ML estimates for real and hypothetical materials (not simulated directly).

ML-r2SCAN gives the interface between TiAl and GaSb (001) an interfacial energy of 0.7 J/m².
ML-r2SCAN predicts that the interface between Y5Sn3 and Ge (110) has an interfacial energy of -0.6 J/m².
ML-r2SCAN gives the interface between HfRu and SiGe (001) an interfacial energy of 1.0 J/m².
ML-r2SCAN gives the interface between Ti4P3 and AlN (000-1) an interfacial energy of 2.2 J/m².
ML-r2SCAN predicts that the interface between Sc3Si5 and ZnO (0001) has an interfacial energy of -4.6 J/m².
ML-r2SCAN predicts that the interface between Ti5Sn3 and F-terminated diamond (110) has an interfacial energy of -4.1 J/m².
ML-r2SCAN gives the interface between TaAl3 and GaAs (110) an interfacial energy of 1.2 J/m².
ML-r2SCAN predicts that the interface between Hf2Pd and InGaP2 (001) has an interfacial energy of -0.2 J/m².
ML-r2SCAN gives the interface between NiAl and GaP (001) an interfacial energy of 1.3 J/m².
ML-r2SCAN gives the interface between Ni2P and InGaP2 (001) an interfacial energy of 0.8 J/m².
ML-r2SCAN predicts that the interface between PdGa and diamond (111) has an interfacial energy of 3.9 J/m².
ML-r2SCAN gives the interface between TaNi3 and AlSb (001) an interfacial energy of 0.8 J/m².
ML-r2SCAN predicts that the interface between YAu and AlAs (001) has an interfacial energy of -0.2 J/m².
ML-r2SCAN predicts that the interface between Pd2Si and c-BN (110) has an interfacial energy of 4.0 J/m².
ML-r2SCAN predicts that Y3Ge5 on AlGaAs2(110) has an interfacial energy of -0.1 J/m².
ML-r2SCAN predicts that the interface between Hf2Cu and AlN (000-1) has an interfacial energy of 1.6 J/m².
ML-r2SCAN gives Ni2B on ZnO(0001) an interfacial energy of 1.6 J/m².
ML-r2SCAN predicts that the interface between Hf3Rh5 and AlSb (001) has an interfacial energy of 0.6 J/m².
ML-r2SCAN predicts that Er2Pt on InGaAs2(110) has an interfacial energy of -1.0 J/m².
ML-r2SCAN gives ZrN on In2AsP(001) an interfacial energy of 1.3 J/m².
ML-r2SCAN predicts that YB12 on InP(001) has an interfacial energy of 1.4 J/m².
ML-r2SCAN predicts that ScRh3 on Si(110), with segregated Ba has an interfacial energy of -1.5 J/m².
ML-r2SCAN gives the interface between VNi2Ga and InAs (001) an interfacial energy of 0.6 J/m².
ML-r2SCAN predicts that the interface between ZrMo2 and Si (001), with Hf segregated at the interface has an interfacial energy of -0.2 J/m².